Machine-learning estimates, not calculations

Pm-3m HfIr3(111) on Cmc21 Si2N2O(100)
functional: ML-r2SCAN+rVV10
remark: this method failed a lab check: work of separation
work of interfacial separation: 3.41 J/m^2

Cmc21 Ag2GeS3(110) on Cmcm CaSO4(100)
functional: ML-r2SCAN+rVV10
work of interfacial separation: 0.29 J/m^2

hexagonal TiB2(10-12) grown on orthorhombic CaAg(111)
functional: ML-r2SCAN+rVV10
work of interfacial separation: 2.31 J/m^2

P213 RuSi(110) on Fm-3m Li2Te(110)
functional: ML-r2SCAN+rVV10
work of interfacial separation: 1.15 J/m^2

fcc Cu(110) grown on cubic YB12(110)
functional: ML-r2SCAN+rVV10
work of interfacial separation: 3.29 J/m^2

orthorhombic Ta3S2(010) grown on orthorhombic V2B3(010)
functional: ML-r2SCAN+rVV10
work of interfacial separation: 1.9 J/m^2

α-B6O(01-12) grown on tetragonal SrCu2O2(100)
functional: ML-r2SCAN+rVV10
work of interfacial separation: 2.52 J/m^2

cubic Yb(111) grown on orthorhombic ScAlO3(110)
functional: ML-r2SCAN+rVV10
remark: this method failed a lab check: work of separation
work of interfacial separation: 1.48 J/m^2